At the ML-r²SCAN+rVV10 level, Ge57S22Se21 glass (remark: a learned potential made the glass) shows a density of 4.39 g/cm³.
According to ML-r2SCAN meta-GGA, the Al5Rh2(201) surface in C2/c has a surface energy of 1.50 J/m2.
According to ML-r2SCAN meta-GGA, (La,Nb)Ox-inserted amorphous SiO2/HfO2 (inserted cations: 75% La, 25% Nb) (remark: a learned potential made the glass; this method failed a lab check; the HfO2 is largely crystalline) has a threshold shift of -0.504 V.
According to ML-r2SCAN meta-GGA, Sc7As3Te in P4/nmm has a bulk modulus of 82 GPa.
According to ML-HSE06 hybrid DFT, Fe on Zn's site in Zn4Te3S in Pmm2 (remark: further charges may be stable) has a transition level above valence band (+1/0) of 0.01 eV.
According to ML-r2SCAN meta-GGA, BaCoRhAs2 in I-4m2 has a plasma frequency of 3.12 eV.
According to ML-r²SCAN+rVV10 with HSE06 band edges, interstitial cadmium (Cd_i) in ordered Mg0.5Cd0.5Se in P-4m2 (remark: further charges may be stable) has a transition level above valence band (+1/0) of 2.29 eV.
According to ML-r²SCAN and r²SCAN+rVV10, BaSr2CaS4 in P2/m has an electronic permittivity of 4.43.
At the ML-r2SCAN meta-GGA level, Li2HfS3 in C2/m shows a bulk modulus of 50.7 GPa.
At the ML-HSE06 hybrid DFT level, In2Bi8Te9Se6 in P1 shows an estimated band gap of 0.91 eV.
At the ML-r²SCAN+rVV10 with HSE06 band edges level, a monoclinic MoO2 (10-1) contact to Li2AgSb (110) (remark: this method failed a lab check) shows an electron barrier of 1.12 eV.
According to ML-r²SCAN+rVV10, La6Sb3PO2 in C222_1 has a shear modulus of 33.1 GPa.
At the ML-HSE06 hybrid DFT level, RbKAgAs in P2_1/m shows an estimated band gap of 1.74 eV.
According to ML-r2SCAN meta-GGA, diamond (110) covered by YAu has an interface energy of 3.60 J/m².
According to ML-r²SCAN+rVV10, Pt (001) on top of TaSi2 (0001) (C40 structure) (remark: this method failed a lab check) has a work of separation of 5.43 J/m².
At the ML-r2SCAN meta-GGA level, a film of crystalline NbAlN2 on a-HfSiO4 (remark: a learned potential made the glass) shows a unrelaxed work of separation of 2.01 J/m².